Rough figures, taken from calculations and perturbed at random

We ran approximate HSE on Na on Sr's site next to Sc on Ti's site in tetragonal SrTiO3 (I4/mcm) (remark: sensitive to the host's soft mode; the perfect host can distort, which the reference lacks) and found that its binding energy E_b (positive = bound) for Fermi energy at mid-gap is -0.21 eV.